amorphous hafnium barium aluminum boron oxide (Hf0.78Ba0.1Al0.07B0.05O1.84)
functional: ML-r2SCAN with HSE06's shift
remark: a learned potential made the glass; this method failed a lab check
estimated Tauc gap: 5.57 eV

amorphous Si85Zn15 oxide
functional: ML-r2SCAN with HSE06's shift
remark: a learned potential made the glass; this method failed a lab check
estimated Tauc gap: 5.55 eV

a-Se-Te-In (28 at.% Te and 26 at.% In, balance Se)
functional: ML-r2SCAN with HSE06's shift
remark: a learned potential made the glass; this method failed a lab check
estimated Tauc gap: 0.95 eV

a-As-Se-Ga (35 at.% Se and 16 at.% Ga, balance As)
functional: ML-r2SCAN with HSE06's shift
remark: a learned potential made the glass; this method failed a lab check
estimated Tauc gap: 1.16 eV

a-Te-Se-Ge (44 at.% Se and 10 at.% Ge, balance Te)
functional: ML-r2SCAN with HSE06's shift
remark: a learned potential made the glass; this method failed a lab check
estimated Tauc gap: 0.85 eV

a-SiWON (32.9 at.% Si, 5.8 at.% W, 17.2 at.% O and 44.1 at.% N)
functional: ML-r2SCAN with HSE06's shift
remark: a learned potential made the glass; this method failed a lab check
estimated Tauc gap: 3.56 eV

amorphous hafnium niobium tantalum oxide (Nb/(Hf+Nb+Ta) = 0.43, Ta/(Hf+Nb+Ta) = 0.08)
functional: ML-r2SCAN with HSE06's shift
remark: a learned potential made the glass; this method failed a lab check
estimated Tauc gap: 4.33 eV

a-Se-Ge-Te-In (16 at.% Ge, 14 at.% Te and 6 at.% In, balance Se)
functional: ML-r2SCAN with HSE06's shift
remark: a learned potential made the glass; this method failed a lab check
estimated Tauc gap: 1.32 eV

amorphous aluminum hafnium yttrium oxide (Hf/(Al+Hf+Y) = 0.23, Y/(Al+Hf+Y) = 0.09)
functional: ML-r2SCAN with HSE06's shift
remark: a learned potential made the glass; this method failed a lab check
estimated Tauc gap: 5.89 eV

amorphous tantalum titanium germanium aluminum oxide (Ti/(Ta+Ti+Ge+Al) = 0.25, Ge/(Ta+Ti+Ge+Al) = 0.19, Al/(Ta+Ti+Ge+Al) = 0.05)
functional: ML-r2SCAN with HSE06's shift
remark: a learned potential made the glass; this method failed a lab check
estimated Tauc gap: 4.46 eV

amorphous Zr56Al25Mg19 oxide
functional: ML-r2SCAN with HSE06's shift
remark: a learned potential made the glass; this method failed a lab check
estimated Tauc gap: 5.34 eV

amorphous zirconium aluminum hafnium silicon oxide (Al/(Zr+Al+Hf+Si) = 0.32, Hf/(Zr+Al+Hf+Si) = 0.28, Si/(Zr+Al+Hf+Si) = 0.07)
functional: ML-r2SCAN with HSE06's shift
remark: a learned potential made the glass; this method failed a lab check
estimated Tauc gap: 5.42 eV

amorphous barium titanium tantalum oxide (Ba0.77Ti0.13Ta0.1O1.28)
functional: ML-r2SCAN with HSE06's shift
remark: a learned potential made the glass; this method failed a lab check
estimated Tauc gap: 4.28 eV

amorphous Ti46Zr35Al19 oxide
functional: ML-r2SCAN with HSE06's shift
remark: a learned potential made the glass; this method failed a lab check
estimated Tauc gap: 4.25 eV

a-Se-Ge-S (23 at.% Ge and 17 at.% S, balance Se)
functional: ML-r2SCAN with HSE06's shift
remark: a learned potential made the glass; this method failed a lab check
estimated Tauc gap: 1.87 eV

a-TiMgON (31.4 at.% Ti, 7.4 at.% Mg, 43.5 at.% O and 17.8 at.% N)
functional: ML-r2SCAN with HSE06's shift
remark: a learned potential made the glass; this method failed a lab check
estimated Tauc gap: 3.25 eV

a-(Hf0.54Zr0.46)O2
functional: ML-r2SCAN with HSE06's shift
remark: a learned potential made the glass; this method failed a lab check
estimated Tauc gap: 5.19 eV

amorphous Sb17As20Ge11S52
functional: ML-r2SCAN with HSE06's shift
remark: a learned potential made the glass; this method failed a lab check
estimated Tauc gap: 1.68 eV

a-Se-As-Hf (37 at.% As and 12 at.% Hf, balance Se)
functional: ML-r2SCAN with HSE06's shift
remark: a learned potential made the glass; this method failed a lab check
estimated Tauc gap: 1.53 eV

amorphous B34Ti29Sc22Zr15 oxide
functional: ML-r2SCAN with HSE06's shift
remark: a learned potential made the glass; this method failed a lab check
estimated Tauc gap: 4.39 eV

amorphous As49Ge10Si41
functional: ML-r2SCAN with HSE06's shift
remark: a learned potential made the glass; this method failed a lab check
estimated Tauc gap: 1.18 eV

amorphous Ge28Nb31S41
functional: ML-r2SCAN with HSE06's shift
remark: a learned potential made the glass; this method failed a lab check
estimated Tauc gap: 1.82 eV

amorphous tantalum bismuth oxide (Bi/(Ta+Bi) = 0.34)
functional: ML-r2SCAN with HSE06's shift
remark: a learned potential made the glass; this method failed a lab check
estimated Tauc gap: 4.20 eV

amorphous Ta56Ge36Ti8 oxide
functional: ML-r2SCAN with HSE06's shift
remark: a learned potential made the glass; this method failed a lab check
estimated Tauc gap: 4.75 eV